formula, space group, case, theory, remark, result
O6Pb3W, R3, -, ML-HSE06, -, static dielectric constant κ 35.8
(10-10)-oriented HIrTh surface, P-6m2, -, ML-r2SCAN, -, E_vac − E_F 3.42 eV
AlAs–Al0.1875In0.8125Sb heterointerface (substrate: GaSb(001)), -, -, ML-HSE06 + SOC, this method failed a lab check, valence band offset E_v(AlAs) − E_v(In0.8125Al0.1875Sb) -0.99 eV
InLiTe2, I-42d, "(Li_In + In_Li) defect complex, charge: 0", ML-r2SCAN+rVV10, -, energy cost of swapping two nearby atoms 0.97 eV
Al0.0625In0.9375As–In0.75Al0.25As0.5P0.5 heterointerface (substrate: In0.0625Ga0.9375Sb(110)), -, -, ML-HSE06 + SOC, this method failed a lab check, valence band offset E_v(In0.9375Al0.0625As) − E_v(In0.75Al0.25As0.5P0.5) 0.14 eV
SrHfO3–NaSbO3 heterointerface (substrate: LaScO3(001)), -, -, an ML model of a dielectric-dependent hybrid + SOC, this method failed a lab check, conduction band offset E_c(NaSbO3) − E_c(SrHfO3) -3.75 eV
CsLiCaS2, C2/m, -, ML-r2SCAN+rVV10, -, hole effective mass 2.61 mₑ
PbTiO3–YScO3 heterointerface (substrate: PbSn0.75Ti0.25O3(001)), -, -, an ML model of a dielectric-dependent hybrid + SOC, this method failed a lab check, valence band offset E_v(PbTiO3) − E_v(YScO3) 1.02 eV
Se5Te, C2, nitrogen-on-selenium substitution (N_Se), ML-HSE06, further charges may be stable, charge-state transition level (0/-) referenced to the VBM 0.50 eV
FeV(PO4)2, P21/m, -, ML-r2SCAN+U, -, G-modulus 53 GPa
PtTe2/AlN(000-1) Schottky junction, -, -, ML-r2SCAN with HSE06 band edges, this method failed a lab check, electron injection barrier 3.37 eV
Hf3Re on amorphous Al2O3 with 7 O/nm² between them, -, -, ML-r2SCAN, a learned potential made the glass; this method failed a lab check, effective work function 3.45 eV
F7PbTa, P21/m, -, ML-r2SCAN, -, "lattice contribution to the thermal conductivity at 300 K (directional average, single isotope per element, r2SCAN + BTE) 0.75 W m-1 K-1"
SiSe2, P21/c, Sc on Si's site, ML-r2SCAN+rVV10 with HSE06 band edges, further charges may be stable, charge-state transition level (0/-) referenced to the VBM 0.91 eV
(001)-oriented AlLi5Se4 surface, P-42m, -, ML-r2SCAN, -, surface energy γ 0.38 J/m^2
BaGd2La2O10Ra3, Cmc21, -, ML-r2SCAN, -, hole effective mass 3.7 mₑ